Crystal; Method; Remark; ΔE_form [eV/atom]
amorphous Co80P6Zr11Ta3; ML-DFT-r2SCAN; a learned potential made the glass; -0.1
melt-quenched amorphous NbSiTe (atomic ratio Nb:Si:Te = 22:42:36); ML-r2SCAN+rVV10; a learned potential made the glass; -0.1